1. Ni alloyed with Mn (T = 900 K): ML-r2SCAN free energy of segregation to grain boundaries -0.2 eV
2. Re in Cu at 700 K: ML-r2SCAN free energy of segregation to grain boundaries -0.3 eV
3. Cu alloyed with Cd (T = 650 K): ML-r2SCAN free energy of segregation to grain boundaries -0.5 eV
4. Al alloyed with Tl (T = 850 K): ML-r2SCAN free energy of segregation to grain boundaries -0.7 eV
5. Co alloyed with Rh (T = 750 K): ML-r2SCAN free energy of segregation to grain boundaries -0.2 eV
6. Au alloyed with Hg (T = 400 K): ML-r2SCAN free energy of segregation to grain boundaries -0.3 eV
7. Ni alloyed with Re (T = 650 K): ML-r2SCAN free energy of segregation to grain boundaries -0.2 eV
8. Cu alloyed with Mg (T = 700 K): ML-r2SCAN free energy of segregation to grain boundaries -0.5 eV
9. Rh alloyed with O (T = 850 K): ML-r2SCAN free energy of segregation to grain boundaries -1.1 eV
10. Ru alloyed with Hf (T = 700 K): ML-r2SCAN free energy of segregation to grain boundaries -0.5 eV
11. Au alloyed with Li (T = 450 K): ML-r2SCAN free energy of segregation to grain boundaries -0.1 eV
12. Ag alloyed with In (T = 500 K): ML-r2SCAN free energy of segregation to grain boundaries -0.1 eV
13. Al alloyed with Sn (T = 550 K): ML-r2SCAN free energy of segregation to grain boundaries -0.7 eV
14. La in Co at 550 K: ML-r2SCAN free energy of segregation to grain boundaries -2.0 eV
15. Al alloyed with Pt (T = 550 K): ML-r2SCAN free energy of segregation to grain boundaries -0.6 eV
16. Cu alloyed with Fe (T = 850 K): ML-r2SCAN free energy of segregation to grain boundaries -0.1 eV
17. Ir alloyed with Be (T = 550 K): ML-r2SCAN free energy of segregation to grain boundaries -0.7 eV
18. W alloyed with O (T = 600 K): ML-r2SCAN free energy of segregation to grain boundaries -3.2 eV
19. Ni alloyed with Mg (T = 550 K): ML-r2SCAN free energy of segregation to grain boundaries -0.6 eV
20. Cu alloyed with Sb (T = 850 K): ML-r2SCAN free energy of segregation to grain boundaries -0.7 eV
21. Pt alloyed with Y (T = 750 K): ML-r2SCAN free energy of segregation to grain boundaries -0.7 eV
22. Al alloyed with Sn (T = 700 K): ML-r2SCAN free energy of segregation to grain boundaries -0.7 eV
23. Pd alloyed with Nb (T = 850 K): ML-r2SCAN free energy of segregation to grain boundaries -0.1 eV
24. Ni alloyed with Os (T = 800 K): ML-r2SCAN free energy of segregation to grain boundaries -0.2 eV
25. As in Mo at 850 K: ML-r2SCAN free energy of segregation to grain boundaries -1.2 eV
26. Cu alloyed with S (T = 400 K): ML-r2SCAN free energy of segregation to grain boundaries -1.0 eV
27. Ru alloyed with Tl (T = 850 K): ML-r2SCAN free energy of segregation to grain boundaries -0.9 eV
28. Br in Co at 400 K: ML-r2SCAN free energy of segregation to grain boundaries -1.3 eV
29. Ir alloyed with Ca (T = 650 K): ML-r2SCAN free energy of segregation to grain boundaries -1.5 eV
30. Zr solute in hcp Co at 800 K: ML-r2SCAN free energy of segregation to grain boundaries -0.9 eV
31. Au in Cu at 650 K: ML-r2SCAN free energy of segregation to grain boundaries -0.3 eV
32. Ag alloyed with Br (T = 600 K): ML-r2SCAN free energy of segregation to grain boundaries -0.5 eV